Calculated results with some random noise added

| Compound | Space group | Case | Theory | Remark | Result |
|---|---|---|---|---|---|
| corundum (Al2O3) | - | Mg_Al-Zn_Al complex | approximate HSE06 | - | ε(+1/0) above the valence band maximum 0.76 eV |
| β-Ga2O3 | - | complex of Fe substituting for Ga and Zn at a Ga site | approximate HSE06 | - | location of ε(+2/+1) above the valence band edge 0.21 eV |
| rutile SnO2 | - | Ta_Sn-Zn_Sn pair | approximate HSE06 | - | ε(0/-1) − E_V 0.33 eV |
| polar orthorhombic HfO2 | - | F on O's site next to a vacancy of O | approximate HSE06 | - | thermodynamic charge transition level (+1/0) from the valence band 5.13 eV |
| 4H-SiC | - | complex of an interstitial N atom and N on the C sublattice at nearest-neighbour separation | approximate HSE06 | - | energy of the +2/+1 transition above the valence band top 0.49 eV |
| monoclinic ZrO2 | - | La_Zr-Ti_Zr complex | approximate HSE06 | - | transition level above valence band (-1/-2) 3.92 eV |
| β-Si3N4 | - | C on Si's site next to Ge on Si's site | approximate HSE06 | - | ε(+1/0) above the valence band maximum 0.12 eV |
| Hf0.5Zr0.5O2 in hafnia's polar orthorhombic form, with Hf and Zr in alternate (001) planes | - | nearest-neighbor pair of a Ta atom occupying a Hf site and substitutional Al on the Hf sublattice | approximate HSE06 | - | transition level above valence band (+1/0) 0.94 eV |
| wurtzite ZnO | - | N on O's site next to Na on Zn's site | approximate HSE06 | - | thermodynamic charge transition level (+2/-1) from the valence band 0.36 eV |
| wurtzite GaN | - | Ca on the Ga sublattice adjacent to H at an interstitial site | approximate HSE06 | - | +1/0 level, VBM-referenced 0.07 eV |
| InGaZnO4 | P2/m | W_In-V_Ga complex, an ordered alloy | approximate HSE06 | W_In–v_Ga(0) can rearrange into a lower defect; W_In–v_Ga can rearrange into a lower defect | ε(+1/0) above the valence band maximum 0.73 eV |
| hexagonal BN | - | nearest-neighbor pair of O replacing a N atom and substitutional O on the N sublattice | approximate HSE06 | - | +1/0 level, VBM-referenced 3.45 eV |